Estimates for ideal, clean interfaces

Formula & Theory & Remark & Work of separation [J/m²] \\
\hline
cubic Co(111) grown on hexagonal TaB$_2$(10$\bar{1}$2) & estimated r2SCAN+rVV10 & - & 4.11 \\
Al(001)–C-terminated WC(0001) interface & estimated r2SCAN+rVV10 & this method has passed no lab check, and failed one on pairs that react & 5.71 \\
hexagonal Zr(10$\bar{1}$0) grown on orthorhombic Cr$_3$C(010) & estimated r2SCAN+rVV10 & - & 4.69 \\
tetragonal Nb$_5$Se$_4$(100) grown on orthorhombic Nb$_2$B$_3$(010) & estimated r2SCAN+rVV10 & - & 1.91 \\